Machine-learning estimates, not calculations

MgO (Fm-3m), B-on-Mg substitution as a nearest neighbour of Cl on the O sublattice | ML-HSE06 | binding energy (positive if they attract) (B_Mg(0) + Cl_O(+1) → B_Mg–Cl_O(+1)): 1.25 eV
zinc-blende GaAs, Mn_Ga-O_As pair | ML-estimated HSE06 | binding energy when E_F lies at the valence band's top: 0.54 eV
α-Al2O3, Cu at an interstitial site directly beside Ti occupying one Al site | estimated HSE06 | neutral binding energy: 2.78 eV
silicon, Ag occupying one Si site directly beside a single Fe interstitial | ML-predicted HSE06 (remark: shallow levels aren't counted) | transition level above valence band (0/-1): 0.71 eV
wurtzite AlN, As_N-Si_Al complex | ML-HSE06 | pair binding energy at total charge +2: -0.31 eV
HfZrO4 (Pc), In_Zr substitution paired with a H_i interstitial, an ordered alloy | estimated HSE06 (remark: shallow levels aren't counted) | position of the 0/-2 level above the VBM: 4.17 eV
monoclinic ZrO2, barium replacing a zirconium atom paired with an extra, interstitial beryllium atom | surrogate HSE06 | complex binding energy with E_F at mid-gap: 1.21 eV
hafnon, HfSiO4, B replacing a Hf atom next to substitutional Te on the O sublattice | surrogate HSE06 | association energy for B_Hf(-3) + Te_O(0) → B_Hf–Te_O(-3): 2.45 eV